Calculated results with some random noise added

diamond cubic Si [Fd-3m], vacancy of Si next to interstitial H | approximate HSE | (0/−1) charge transition level below the CBM: 0 eV
IGZO (InGaZnO₄) [P2/m], defect pair of Mg replacing Zn and an O interstitial, ordered alloy | approximate HSE | (+1/0) charge transition level below the CBM: 2.78 eV
alpha-alumina, interstitial Cu atom | approximate HSE (remark: the host may rearrange around Cu_i(-1)) | (+1/−1) charge transition level below the CBM: 0.7 eV
ordered Hf₀.₅Zr₀.₅O₂ [Pc], defect pair of Ga replacing Hf and Ti replacing Hf, ordered alloy | approximate HSE | (0/−1) charge transition level below the CBM: 4.46 eV
o-hafnium oxide [Pca2₁], defect pair of La replacing Hf and Zr replacing Hf | approximate HSE | (0/−1) charge transition level below the CBM: 5.41 eV